Properties predicted by machine learning for known or invented materials (not simulated directly):

When F12 Hg1 P2 (No. 115) is calculated with ML-HSE06, the electronic part of the relative permittivity (ε_el) is 1.97.

We ran ML-r2SCAN+rVV10 on Pnma Ni3B(010) on Pm-3m HfIr3(111) (remark: this method failed a lab check) and found that its separation work is 5.09 J/m2.

When an isolated Fe impurity in Zn (zinc) (No. 227) is calculated with ML-r²SCAN, the enthalpy of solution from the pure element is 0.63 eV.

When Cl12 Fr4 In1 Na1 Rb1 Rh1 (No. 160) is calculated with ML-r2SCAN+rVV10, the effective mass of a hole (m*_h) is 11.1 m_0.

We ran ML-r2SCAN+rVV10 on As6 Er2 S13 Si9 Zn1 (No. 23) and found that its modulus of elasticity in shear is 23.9 GPa.

We ran ML-r2SCAN with HSE06's shift on a-La0.45B0.43Al0.12O0.734N0.51 (remark: a learned potential made the glass; this method failed a lab check) and found that its estimated E_Tauc is 3.89 eV.

We ran ML-r2SCAN+rVV10 with HSE06 band edges on the β-PbF2 (110)/spinel ZnCr2O4 (110) heterojunction, lattice match 2 and found that its E_v(PbF2) - E_v(ZnCr2O4) is -1.46 eV.

We ran ML-r²SCAN on F15 Ir3 Pr1 (No. 160) and found that its static relative permittivity is 5.94.

When the trigonal SrZn2P2 (0001)/cubic PbS (110) interface is calculated with ML-r2SCAN+rVV10 (remark: this method failed a lab check), the separation work is 0.68 J/m2.

When La2Y4H6C3 (No. 164) is calculated with ML-r²SCAN, the modulus of elasticity in shear is 59 GPa.

We ran ML-r2SCAN with HSE06 band edges on interstitial Ga in ScGa14BAs16 (Pc) (in the growth that favours it most) (remark: further charges may be stable) and found that its formation energy (E_F = E_g/2) is 2.40 eV.

When Cs1 K3 O8 Sc8 (No. 12) is calculated with ML-r2SCAN+rVV10, the formation energy per atom is -2.48 eV/atom.

When the TiAl (101)–LaGaO3 (010) (orthorhombic perovskite structure) interface is calculated with ML-r2SCAN+rVV10 with HSE06 band edges, the electron Schottky barrier is 1.86 eV.

We ran ML-r2SCAN+rVV10 on a neutral Cu vacancy in Cu2ZnSnTiSe3 (Cm) (Cu-rich) and found that its formation enthalpy is 0.03 eV.

When Ag2 In1 Zn1 (No. 123) is calculated with ML-r2SCAN, quasi-harmonic to first order, the mean linear thermal expansion coefficient at 300 K from r2SCAN is 24.8 10⁻⁶/K.

When GaSb/Al0.875In0.125Sb (substrate: In0.46Al0.54As(001)) is calculated with ML-HSE06 + SOC (remark: this method failed a lab check), the E_v(GaSb) - E_v(In0.125Al0.875Sb) is 0.36 eV.